Estimates from a network trained on simulations for materials that may not exist (not calculations).

With ML-r2SCAN, we obtain for rhombohedral Sc<sub>3</sub>MgRu<sub>4</sub> (R-3m) a C<sub>13</sub> of 101 GPa.
With ML-r2SCAN, we obtain for Mg2Ag8Sn (C2/m) a C<sub>13</sub> of 60 GPa.
With ML-r2SCAN, we obtain for Ca5Tl2In7Ru3 (P-1) a C<sub>13</sub> of 36 GPa.
Calculations on orthorhombic LiNiP (Pmc2<sub>1</sub>) with ML-r2SCAN yield a C<sub>13</sub> of 57 GPa.